Surrogate-model predictions

crystal & theory & remark & work per unit area to separate the interface into two free surfaces [J/m²] \\
\hline
tetragonal Ca$_4$As$_2$O (001)/tetragonal Si$_3$Ge (110) [diamond structure (100)] & ML-predicted r²SCAN+rVV10 & - & 1.05 \\
tetragonal FePt (101)/orthorhombic GdScO$_3$ (110) & ML-predicted r²SCAN+rVV10 & this method failed a lab check: work of separation & 1.3 \\